# A fitted model's guesses for real and hypothetical materials

Compound, Functional, Remark, Estimated optical gap E_opt from Tauc extrapolation [eV]
amorphous silicon aluminum zirconium oxynitride (Si₀.₇₅Al₀.₁₃Zr₀.₁₂O₀.₄₉₅N₀.₉₆), ML-r²SCAN with HSE06's shift, a learned potential made the glass; this method failed a lab check, 3.69
a-In₀.₄Sn₀.₂₈Al₀.₁₉Hf₀.₁₃O₁.₇, ML-r²SCAN with HSE06's shift, a learned potential made the glass; this method failed a lab check, 2.92
a-Se₀.₅₂As₀.₃₇Sb₀.₀₇Ge₀.₀₄, ML-r²SCAN with HSE06's shift, a learned potential made the glass; this method failed a lab check, 1.43
a-Ge₀.₅₇Se₀.₄₃, ML-r²SCAN with HSE06's shift, a learned potential made the glass; this method failed a lab check, 0.62
a-Nb₀.₇₃Si₀.₂₁Ti₀.₀₆O₂.₃₆, ML-r²SCAN with HSE06's shift, a learned potential made the glass; this method failed a lab check, 4.27
a-Te₀.₃₈Ge₀.₂₆Se₀.₂₂S₀.₁₄, ML-r²SCAN with HSE06's shift, a learned potential made the glass; this method failed a lab check, 0.95
a-Al₀.₅₆Zn₀.₂₅Zr₀.₁In₀.₀₉O₁.₄₂, ML-r²SCAN with HSE06's shift, a learned potential made the glass; this method failed a lab check, 4.24
a-Si₀.₆₄Mg₀.₃₁P₀.₀₅O₁.₇₂, ML-r²SCAN with HSE06's shift, a learned potential made the glass; this method failed a lab check, 6.41
amorphous Al51Ti37Mo12 oxide, ML-r²SCAN with HSE06's shift, a learned potential made the glass; this method failed a lab check, 4.03
a-Hf₀.₄₆Si₀.₄₃Ca₀.₁₁O₁.₈₉, ML-r²SCAN with HSE06's shift, a learned potential made the glass; this method failed a lab check, 5.98
a-Ta₀.₅₈Zr₀.₂₄Si₀.₁₁Al₀.₀₇O₂.₂₅, ML-r²SCAN with HSE06's shift, a learned potential made the glass; this method failed a lab check, 4.84
amorphous calcium aluminum oxynitride (Ca₀.₅₃Al₀.₄₇O₀.₆₈₃N₀.₃₆₈), ML-r²SCAN with HSE06's shift, a learned potential made the glass; this method failed a lab check, 3.64
amorphous Al46Pt46Si8 oxynitride with 35% N, ML-r²SCAN with HSE06's shift, a learned potential made the glass; this method failed a lab check, 3.33
a-Si₀.₃₁B₀.₃Ti₀.₂₅Al₀.₁₄O₁.₇₈, ML-r²SCAN with HSE06's shift, a learned potential made the glass; this method failed a lab check, 4.61
a-Te₀.₅₃Se₀.₂₆Hf₀.₁₇W₀.₀₄, ML-r²SCAN with HSE06's shift, a learned potential made the glass; this method failed a lab check, 1.03
amorphous magnesium aluminum oxynitride (Mg₀.₆₅Al₀.₃₅O₀.₂₃₂N₀.₆₂₈), ML-r²SCAN with HSE06's shift, a learned potential made the glass; this method failed a lab check, 3.06